{"formula": "U2NiP", "sg": "P21/m, monoclinic", "case": "(10-1) surface", "xc": "ML-RPBE", "energy of oxygen adsorption with the revised Perdew–Burke–Ernzerhof (RPBE) functional [eV]": -1.92}
{"formula": "LaRh4Ge6", "sg": "P-1, triclinic", "case": "(001) surface", "xc": "ML-RPBE", "energy of oxygen adsorption with the revised Perdew–Burke–Ernzerhof (RPBE) functional [eV]": -0.18}
{"formula": "YP", "sg": "R-3", "case": "(0001) surface", "xc": "ML-RPBE", "energy of nitrogen adsorption with the revised Perdew–Burke–Ernzerhof (RPBE) functional [eV]": 0.13}
{"formula": "Nb12P7", "sg": "P-3", "case": "(0001) surface", "xc": "ML-RPBE", "energy of hydrogen adsorption with the revised Perdew–Burke–Ernzerhof (RPBE) functional [eV]": -0.94}
{"formula": "CoPd5", "sg": "P4/mmm, tetragonal", "case": "(103) surface", "xc": "ML-RPBE", "energy of nitrogen adsorption with the revised Perdew–Burke–Ernzerhof (RPBE) functional [eV]": 0.30}
{"formula": "YHf4In2CN2", "sg": "Pm, monoclinic", "case": "(101) surface", "xc": "ML-DFT (r2SCAN)", "r2SCAN-calculated hydrogen adsorption energy ΔE_H [eV]": -1.05}
{"formula": "TiVNiC", "sg": "P-3m1, trigonal", "case": "(0001) surface", "xc": "an ML model of the study of adsorption in HSE06+D4 (starting from r²SCAN's structures)", "HSE06-D4 adsorption energy of OH [eV]": -0.64}
{"formula": "Nb4ZnGaC2", "sg": "P-6m2, hexagonal", "case": "(20-21) surface", "xc": "ML-DFT (r2SCAN)", "r2SCAN-calculated hydrogen adsorption energy ΔE_H [eV]": -1.01}
{"formula": "spinel ZnCo2O4", "case": "(100) surface", "xc": "an ML model of the study of adsorption in HSE06 (starting from r²SCAN's structures)", "adsorption energy E_ads of CO calculated with the HSE06 hybrid functional [eV]": -1.30}
{"formula": "SrCo5Si7", "sg": "I4/mmm, tetragonal", "case": "(001) surface", "xc": "ML-RPBE", "energy of carbon adsorption with the revised Perdew–Burke–Ernzerhof (RPBE) functional [eV]": 2.50}
{"formula": "Nb2PdPt9", "sg": "P4/mmm, tetragonal", "case": "(111) surface", "xc": "ML-RPBE", "energy of nitrogen adsorption with the revised Perdew–Burke–Ernzerhof (RPBE) functional [eV]": -0.04}
{"formula": "AgAlS2", "sg": "I-42d, tetragonal", "case": "(110) surface", "xc": "ML-DFT (r2SCAN)", "r2SCAN-calculated fluorine adsorption energy ΔE_F [eV]": -0.24}
{"formula": "ScZrInGa", "sg": "P4mm, tetragonal", "case": "(100) surface", "xc": "ML-DFT (r2SCAN)", "r²SCAN adsorption energy of CH3 [eV]": -0.03}
{"formula": "ZnTh6S4", "sg": "Cmcm, orthorhombic", "case": "(011) surface", "xc": "ML-RPBE", "energy of hydrogen adsorption with the revised Perdew–Burke–Ernzerhof (RPBE) functional [eV]": -0.82}
{"formula": "Rb2Ni2CoS4", "sg": "Fmmm, orthorhombic", "case": "(113) surface", "xc": "ML-DFT (r2SCAN)", "r2SCAN-calculated carbon adsorption energy ΔE_C [eV]": 3.95}
{"formula": "Hf13Ir2", "sg": "P-1", "case": "(010) surface", "xc": "ML-DFT (r2SCAN)", "r²SCAN adsorption energy of CH3 [eV]": -0.50}
{"formula": "CaCuGe3", "sg": "Pm-3n, cubic", "case": "(100) surface", "xc": "ML-DFT (r2SCAN)", "r²SCAN adsorption energy of COOH [eV]": -1.33}
{"formula": "Li3CuMg8In4S16", "sg": "Cm", "case": "(10-1) surface", "xc": "ML-DFT (r2SCAN)", "r2SCAN-calculated nitrogen adsorption energy ΔE_N [eV]": 1.71}
{"formula": "RbRh3O6", "sg": "C2/m", "case": "(001) surface", "xc": "ML-RPBE", "energy of oxygen adsorption with the revised Perdew–Burke–Ernzerhof (RPBE) functional [eV]": 3.45}
{"formula": "SbSc2O2", "sg": "I4/mmm, tetragonal", "case": "(001) surface", "xc": "ML-RPBE", "energy of oxygen adsorption with the revised Perdew–Burke–Ernzerhof (RPBE) functional [eV]": -0.59}
{"formula": "Ir2AlGe2", "sg": "P-3m1, trigonal", "case": "(0001) surface", "xc": "an ML model of the study of adsorption in HSE06 (starting from r²SCAN's structures)", "ΔE_H* (HSE06) [eV]": -0.13}
{"formula": "In2Ni3RuO12", "sg": "P4/mmm, tetragonal", "case": "(114) surface", "xc": "ML-RPBE", "energy of hydrogen adsorption with the revised Perdew–Burke–Ernzerhof (RPBE) functional [eV]": -1.75}
{"formula": "HfTiMoPd", "sg": "P4mm, tetragonal", "case": "(100) surface", "xc": "ML-RPBE", "energy of sulfur adsorption with the revised Perdew–Burke–Ernzerhof (RPBE) functional [eV]": -3.27}
{"formula": "LaNb2Co9", "sg": "R-3m, rhombohedral", "case": "(01-111) surface", "xc": "ML-RPBE", "energy of hydrogen adsorption with the revised Perdew–Burke–Ernzerhof (RPBE) functional [eV]": -0.68}
{"formula": "Ca2Ta5O9", "sg": "P4/mmm, tetragonal", "case": "(112) surface", "xc": "ML-DFT (r2SCAN)", "r2SCAN-calculated oxygen adsorption energy ΔE_O [eV]": -2.76}
{"formula": "Sc9V6C14", "sg": "C2/m, monoclinic", "case": "(001) surface", "xc": "an ML model of the study of adsorption in HSE06+D4 (starting from r²SCAN's structures)", "HSE06-D4 adsorption energy of OH [eV]": -2.16}
{"formula": "Fe2CuSn", "sg": "Fm-3m, cubic", "case": "(111) surface", "xc": "ML-RPBE", "energy of chlorine adsorption with the revised Perdew–Burke–Ernzerhof (RPBE) functional [eV]": -1.18}
{"formula": "V2GeSiAs2", "sg": "P21/m, monoclinic", "case": "(001) surface", "xc": "ML-DFT (r2SCAN)", "r2SCAN-calculated hydrogen adsorption energy ΔE_H [eV]": -0.12}
{"formula": "Nd6O7S2", "sg": "P-3m1", "case": "(01-13) surface", "xc": "an ML model of the study of adsorption in HSE06 (starting from r²SCAN's structures)", "ΔE_H* (HSE06) [eV]": 0.27}
{"formula": "Ru2SiB2", "sg": "I4/mmm", "case": "(103) surface", "xc": "an ML model of the study of adsorption in HSE06 (starting from r²SCAN's structures)", "ΔE_H* (HSE06) [eV]": -0.71}
{"formula": "Ga2SbAs3", "sg": "P3m1, trigonal", "case": "(10-10) surface", "xc": "ML-DFT (r2SCAN)", "r2SCAN-calculated oxygen adsorption energy ΔE_O [eV]": 0.60}
{"formula": "SmCo2In", "sg": "Pmma, orthorhombic", "case": "(013) surface", "xc": "ML-DFT (r2SCAN)", "r2SCAN-calculated hydrogen adsorption energy ΔE_H [eV]": -0.73}